Rough figures, taken from calculations and perturbed at random

HfO2 in Pca21, C on O's site next to Ti on Hf's site
functional: approximate HSE06 hybrid DFT
transition level above valence band (-2/-3): 4.8 eV

θ-Al2O3, oxygen divacancy (V_O–V_O)
functional: approximate HSE06 hybrid DFT
transition level above valence band (0/-1): 6.56 eV